Predictions of a model fitted to DFT for materials that may not exist (not calculations).

[an ML model of the study of adsorption in HSE06 (starting from r2SCAN's structures)] tetragonal HfO₂, (102) surface plane: HSE06 adsorption energy of F = 1.22 eV
[ML-RPBE] Ca₂FeCr₂TiO₈ (Pmn2₁), (110) surface plane: adsorption energy of CO calculated with the RPBE functional = -1.12 eV
[an ML model of the study of adsorption in HSE06+D4 (starting from r2SCAN+rVV10's structures)] SrHfO₃ (I4/mcm), (100) surface plane: E_ads of CO (HSE06+D4) = -0.69 eV
[ML-r²SCAN] Li7Ga14Pd12Pt7 (Amm2), (001) surface: E_ad of Cl using r²SCAN = -1.55 eV
[ML-RPBE] Co2AlSb (I4/mmm), (001) surface: RPBE adsorption energy of H = 0.03 eV
[ML-RPBE] CaCoGe₃ (I4mm), (100) surface plane: adsorption energy of CH₃ calculated with the RPBE functional = 0.83 eV
[ML-RPBE] ThGe (Cmcm), (010) surface plane: RPBE adsorption energy of C = 2.15 eV
[ML-RPBE] NdAgPd₂Te₄ (P4₂/mmc), (101) surface plane: RPBE adsorption energy of H = 0.26 eV
[ML-RPBE] BiGa₂AlO₆ (C2/c), (100) surface plane: RPBE adsorption energy of H = 0.35 eV
[ML-r²SCAN] ScTe₄ (P4/mcc), (001) surface plane: E_ad of H using r²SCAN = 0.40 eV
[an ML model of the study of adsorption in HSE06 (starting from r2SCAN's structures)] V₂Te (P4/nmm), (001) surface plane: energy of adsorption of OH from the Heyd–Scuseria–Ernzerhof (HSE06) functional = 1.33 eV
[an ML model of the study of adsorption in HSE06+D4 (starting from r2SCAN's structures)] PdFe10Ga3 (Fmm2), (010) surface: energy change on chlorine adsorption using the HSE06 hybrid functional with Grimme's D4 dispersion = -1.64 eV
[ML-RPBE] Er₂CuAl (Fm-3m), (110) surface plane: RPBE adsorption energy of N = -1.58 eV
[ML-BEEF-vdW, on RPBE's structures] Au6SnSb (I4/mmm), (211) surface: BEEF-vdW chlorine adsorption energy E_ads = -0.50 eV
[ML-RPBE] AuGaO₂ (P6₃/mmc), (10-10) surface plane: RPBE adsorption energy of N = 3.40 eV
[ML-r²SCAN] Ga₂GeSe₆ (C2/c), (100) surface plane: E_ad of H using r²SCAN = 0.54 eV
[an ML model of the study of adsorption in HSE06 (starting from r2SCAN's structures)] Sc₃Hg₂HIr₂Rh₂ (I4/mmm), (110) surface plane: HSE06 adsorption energy of O = -0.85 eV
[an ML model of the study of adsorption in HSE06 (starting from r2SCAN's structures)] LaGaO₃ (Pnma), (121) surface plane: HSE06 adsorption energy of H = 0.33 eV
[ML-RPBE] LiCu₄AgGePd₂ (Cmcm), (111) surface plane: RPBE adsorption energy of O = 0.41 eV
[ML-RPBE] Mg5Fe3 (P63/mcm), (0001) surface: RPBE adsorption energy of N = -0.72 eV
[ML-RPBE] BaPtBi (C2/m), (100) surface: RPBE adsorption energy of Cl = -1.93 eV
[ML-RPBE] Au₃Be₂ (P4/mmm), (001) surface plane: RPBE adsorption energy of H = 0.22 eV
[an ML model of the study of adsorption in HSE06+D4 (starting from r2SCAN's structures)] HfSnO₄ (Pc), (010) surface plane: energy change on fluorine adsorption using the HSE06 hybrid functional with Grimme's D4 dispersion = 0.82 eV
[ML-RPBE] Hf₄TaN₄ (I4/m), (102) surface plane: RPBE adsorption energy of N = -2.60 eV
[an ML model of the study of adsorption in HSE06+D4 (starting from r2SCAN's structures)] NbVB₂ (Pnma), (001) surface plane: energy change on hydrogen adsorption using the HSE06 hybrid functional with Grimme's D4 dispersion = -1.25 eV
[ML-RPBE] Zn₂Pd₃P (R-3m), (0001) surface plane: RPBE adsorption energy of H = -0.10 eV
[an ML model of the study of adsorption in HSE06+D4 (starting from r2SCAN's structures)] U₂VNi₉ (P4/mmm), (113) surface plane: energy change on oxygen adsorption using the HSE06 hybrid functional with Grimme's D4 dispersion = -1.88 eV
[ML-RPBE] Sr3CrO6 (Cmc21), (010) surface: RPBE adsorption energy of H = -1.32 eV
[ML-RPBE] NaAu₂Zn₃ (P6/mmm), (21-32) surface plane: RPBE adsorption energy of O = 0.04 eV
[ML-RPBE] RuIrFe6 (P-3m1), (0001) surface: RPBE adsorption energy of H = -0.53 eV
[an ML model of the study of adsorption in HSE06+D4 (starting from r2SCAN's structures)] Ni₇PdGe₈ (P-1), (10-1) surface plane: energy change on fluorine adsorption using the HSE06 hybrid functional with Grimme's D4 dispersion = -0.76 eV
[ML-RPBE] Co₃₀OsZn₉ (C222), (031) surface plane: RPBE adsorption energy of O = -0.24 eV